Estimates from a network trained on simulations for materials that may not exist (not calculations).

Formula	Symmetry	Case	Theory	Surface energy σ [J m-2]
orthorhombic CsO₅Sc₃	#63	(0 1 0) facet	ML-r2SCAN meta-GGA	0.34
OsMo4N3	P63/mmc	(10-11) surface	ML-DFT-LDA	3.16
Pa2CAs	C2/m	(31-1) surface	ML-r2SCAN meta-GGA	1.17
monoclinic K₂MgSn	#11	(1 0 2̄) facet	ML-r2SCAN meta-GGA	0.27